Machine-learning estimates, not calculations

surrogate r²SCAN+rVV10 predicts that Fm-3m HfN(100) on R-3m NaYS2(0001) (remark: this method failed a lab check: work of separation) has a W_sep of 0.39 J/m^2.
surrogate r²SCAN+rVV10 gives Fm-3m NaCl(100) on I4/mcm KN3(112) a W_sep of 0.24 J/m^2.